{"formula": "Ba9Al10Ni14Pt30", "sg": "P-3m1", "case": "(10-13) surface", "xc": "ML-r²SCAN", "WF [eV]": 3.46}
{"formula": "amorphous Si20.8La15.1O64.2", "xc": "an ML model of a learned potential", "ρ [g/cm³]": 4.16}
{"formula": "NbPd2F7", "sg": "P-3m1", "xc": "ML-r²SCAN", "ΔHf [eV atom⁻¹]": -2.22}
{"formula": "Sr3Ca on amorphous SiO2", "xc": "ML-r²SCAN", "remark": "a learned potential made the glass; this method failed a lab check", "WF_eff [eV]": 2.90}